| Compound | Symmetry | Method | Remark | Highest-frequency Γ mode without LO–TO splitting [1/cm] |
|---|---|---|---|---|
| monoclinic ordered Sn0.5Ge0.5As0.75P0.25 | C2 | ML-r2SCAN+rVV10 | without LO-TO splitting | 332 |